{"compound": "FePt(001) contact to CdTe(100)", "method": "ML-r²SCAN+rVV10 with HSE06 band edges", "remark": "this method failed a lab check", "electron barrier [eV]": 0.64}
{"compound": "ZrB2(0001) contact to cubic C(110)", "method": "ML-r²SCAN+rVV10 with HSE06 band edges", "remark": "this method failed a lab check", "electron barrier [eV]": 4.35}
{"compound": "TaSe3(10-1) contact to cubic ZrO2(111)", "method": "ML-r²SCAN+rVV10 with HSE06 band edges", "remark": "this method failed a lab check", "electron barrier [eV]": 2.27}
{"compound": "Au(100) contact to ZrGeO4(001)", "method": "ML-r²SCAN+rVV10 with HSE06 band edges", "remark": "this method failed a lab check", "electron barrier [eV]": 1.62}